Estimated by a model fitted to DFT

| Compound | System | Functional | Remark | Result |
|---|---|---|---|---|
| monoclinic HfO2 | Cu-on-Hf substitution as a nearest neighbour of C at a site normally held by O | ML-estimated HSE06 | shallow levels aren't counted | energy of the +5/+4 transition above the valence band top 1.16 eV |
| 4H-SiC | F on the Si site next to O on the C site | ML-HSE06 | shallow levels aren't counted | (+2/+1) level measured from the valence band maximum 0.69 eV |
| sapphire (Al2O3) | Te replacing an O atom beside substitutional Si on the O sublattice | ML-estimated HSE06 | shallow levels aren't counted | ε(+6/+4) − E_V 1.32 eV |